This document contains no calculations or measurements, only machine-learned estimates of what each named method would give. Some random noise has been added.

The surrogate r2SCAN best-site segregation energy for LaGe (relaxed from COD 7222537) on SiGe(001) with a substitutional N atom at the interface (remark: an idealized interface) is -2.00 eV.
The value we adopt for the surrogate HSE06 neutral-pair binding energy (positive when the pair is more stable than its separate neutral parts) of a complex of Fe substituting for La and an empty O lattice site at nearest-neighbour separation in LaAlO3 (R-3c) is about 1.2 eV.
Result for an interstitial S atom added to the B4V complex in Ge (Fd-3m), surrogate HSE06 level, incremental binding energy (separate cluster and interstitial minus the combined complex, all neutral): about 4.6 eV.
Within surrogate HSE06, the pair dissociation energy (energy needed to split the neutral pair into isolated neutral defects) for H at a site normally held by Te paired with the Hf_i defect at nearest-neighbour distance in CdTe (F-43m) comes to 2.1 eV.
Surrogate HSE06 puts the association energy (energy released on pairing, with all species neutral) for a complex of the Ru_Si substitutional defect and interstitial Ta at nearest-neighbour separation in SiGe, ordered as zinc blende (the real alloy is random) at 1.79 eV.
For the segregation energy (final minus initial energy as the dopant leaves the semiconductor interior for the best interface site) for Au at an interstitial site located at the Si(001)/NbIr boundary (remark: an idealized interface), the surrogate r2SCAN value is -2.0 eV.
With the surrogate HSE06 functional, the pairwise binding energy for Cr at an interstitial site directly beside one P atom in place of a host N atom in wurtzite GaN (remark: all defects neutral) works out to about 1.3 eV.
Here the interstitial binding energy (relative to the existing neutral cluster and a distant neutral interstitial, positive if bound) for the Pt interstitial bound to the vacancy-centred Si3V cluster in Ge (Fd-3m) is given by surrogate HSE06 as 5.1 eV.
Based on surrogate r2SCAN, the interface segregation energy (lowest-energy interface site minus semiconductor bulk site) for the Te-on-Ge substitution at the junction of Na and Ge(111) (remark: an idealized interface) is estimated at about -3.1 eV.
